Predictions of a model fitted to DFT.

We ran ML-r2SCAN+rVV10 on R-3c Ga2O3(0001) on P63mc BeO(0001)A and found that its interface dipole potential step ΔV is 0.3 eV.